# Neural-network predictions for real and hypothetical materials (not calculations)

Crystal, Space group, Theory, n(0)
Cd9V4O18Br2, P-1, ML-r2SCAN shifted to the HSE06 gap, 2.04
Be2Sb2O7, Fd-3m, ML-r2SCAN shifted to the HSE06 gap, 1.86
NiBiIO6, P-31c, ML-r2SCAN+U shifted to the HSE06 gap, 2.16
CaBa4GeBr6F6, C2/c, ML-r2SCAN+rVV10 shifted to the HSE06 gap, 1.83
SrMn2(PO4)2, P-1, ML-r2SCAN+U shifted to the HSE06 gap, 1.67
C5HF4Sr, P21212, ML-r2SCAN+rVV10 shifted to the HSE06 gap, 1.70
Bi2O9Se2, P-1, ML-r2SCAN shifted to the HSE06 gap, 1.99
PaLi2Ba2S5, C2/m, ML-r2SCAN+rVV10 shifted to the HSE06 gap, 2.17